Machine-learning estimates, not calculations

With ML-predicted r2SCAN+rVV10, we obtain for P21212 Pd7Se4(110) on P6/mmm TiB2(0001) a work of separation of 4.69 J/m². Calculations on Fd-3m LaRu2(111) on Pm-3m PrHg(110) with ML-predicted r2SCAN+rVV10 yield a work of separation of 2.37 J/m².